Task: estimate the ML-r²SCAN result for Ca2Pt3CuGe4 [P-4m2].
Answer: mean sound speed 1.97 km/s